ML-r2SCAN meta-GGA gives RhAsN (space group P213) an estimated min. direct gap (incl. SOC) of 0.68 eV. ML-r2SCAN meta-GGA predicts that ZrRu₃C (space group No. 221) has a gravimetric heat capacity at constant volume (298 K) of 0.263 J/(g K). ML-r2SCAN meta-GGA predicts that Pd2Cu5Hg2 (space group Cmcm) (remark: probably metallic, and in good metals electrons carry most of the heat) has a minimum lattice contribution to the thermal conductivity of 0.667 W/(m K). ML-r2SCAN+U+rVV10 gives Nd₂ScAlO₆ (space group No. 62) (remark: 4f levels left out) an estimated E_g^dir of 4.98 eV.